compound; symmetry; system; functional; remark; result
YV6Ge6; Immm; Ge migration by the interstitial mechanism, path: the easiest; ML-r2SCAN on a learned potential's paths; -; migration barrier 0.41 eV
Al₁₉Ge₃₂Te₄₉ glass; -; -; ML-r2SCAN+rVV10; a learned potential made the glass; formation energy -0.13 eV/atom
β-Al1.5In0.5O3/β-Ga2O3 on β-Al1.25Ga0.75O3(010); -; -; an ML model of a dielectric-dependent hybrid + SOC; this method failed a lab check; hole barrier from the first layer into the second -0.17 eV
CaF₂·6H₂O; P321; Y dopant on a Ca site (YCa); ML-hybrid DFT (HSE06); further charges may be stable; transition level above valence band (+1/0) 6.88 eV
Sn₅₂Ge₇Sb₃₃S₈ glass; -; -; ML-r2SCAN+rVV10; a learned potential made the glass; Young's modulus 41.0 GPa
junction between β-(Al₀.₆₂₅Ga₀.₃₇₅)₂O₃ and β-(Al₀.₇₅Ga₀.₂₅)₂O₃, pseudomorphic on β-Al₀.₅Ga₁.₅O₃(2̄01); -; -; an ML model of a dielectric-dependent hybrid + SOC; this method failed a lab check; hole barrier from the first layer into the second 0.10 eV
Ag₂Ga₂S₃Se; C2; Mn dopant on a Ga site (MnGa), under the most favorable growth conditions for the defect; ML-r2SCAN+rVV10 with HSE06 band edges; further charges may be stable; formation energy with Fermi level in mid gap 0.26 eV
ZrSnSiO6; P21/c; at 300 K; ML-DFT (r2SCAN); -; isotopically pure lattice thermal conductivity 7.6 W/(m K)